Rough figures, taken from calculations and perturbed at random

compound & symmetry & system & functional & result \\
\hline
monoclinic HfO2 & P21/c & Ca on Hf's site next to In on Hf's site & approximate HSE06 & association energy ((Ca(Hf)–In(Hf))[3-] from Ca(Hf)[2-] + In(Hf)[-], isolated defects minus complex) 0.47 eV \\
4H-silicon carbide & - & magnesium–sulfur defect pair (Mg(Si)–S(C)) & approximate HSE06 & association energy (E_F at the CBM, isolated defects minus complex) 1.5 eV \\
corundum (aluminium oxide) & - & calcium–yttrium defect pair (Ca(Al)–Y(Al)) & approximate HSE06 & association energy ((Ca(Al)–Y(Al))[2+] from Ca(Al)[+] + Y(Al)[+], isolated defects minus complex) -0.23 eV \\
ordered Hf0.5Zr0.5O2 & Pc, #7 & aluminum–hydrogen defect pair (Al(Hf)–H(i)), alloy in an ordered configuration & approximate HSE06 & association energy ((Al(Hf)–H(i))[+] from Al(Hf)[0] + H(i)[+], isolated defects minus complex) 0.45 eV \\
baddeleyite (zirconium oxide) & - & nitrogen–titanium defect pair (N(O)–Ti(Zr)) & approximate HSE06 & association energy (neutral defects, isolated defects minus complex) -0.31 eV \\
diamond cubic silicon & Fd-3m, #227 & vacancy–fluorine defect pair (Vac(Si)–F(i)) & approximate HSE06 & association energy ((Vac(Si)–F(i))[0] from Vac(Si)[-] + F(i)[+], isolated defects minus complex) 2.52 eV \\
hexagonal lanthanum(III) oxide & - & yttrium–vacancy defect pair (Y(La)–Vac(O)) & approximate HSE06 & association energy (neutral defects, isolated defects minus complex) 0.23 eV \\
wurtzite gallium(III) nitride & P63mc, #186 & cadmium–manganese defect pair (Cd(Ga)–Mn(Ga)) & approximate HSE06 & association energy ((Cd(Ga)–Mn(Ga))[0] from Cd(Ga)[-] + Mn(Ga)[+], isolated defects minus complex) 0.49 eV \\
wurtzite aluminum nitride & P63mc, #186 & germanium–germanium defect pair (Ge(Al)–Ge(Al)) & approximate HSE06 & association energy (neutral defects, isolated defects minus complex) 1.83 eV \\
monoclinic gallia & - & beryllium–beryllium defect pair (Be(Ga)–Be(Ga)) & approximate HSE06 & association energy ((Be(Ga)–Be(Ga))[-] from Be(Ga)[-] + Be(Ga)[0], isolated defects minus complex) 0.52 eV \\
bixbyite indium sesquioxide & - & zirconium–oxygen defect pair (Zr(In)–O(i)) & approximate HSE06 & association energy (E_F at the CBM, isolated defects minus complex) 1.26 eV \\
diamond-cubic germanium & - & gallium–indium defect pair (Ga(Ge)–In(Ge)) & approximate HSE06 & association energy (neutral defects, isolated defects minus complex) -0.28 eV \\